# Predictions of a model fitted to DFT for materials that may not exist

When Rb₄Al₂S₅ (#2) is calculated with ML-r²SCAN+rVV10 shifted to the HSE06 gap, the refractive index at long wavelengths is 1.88.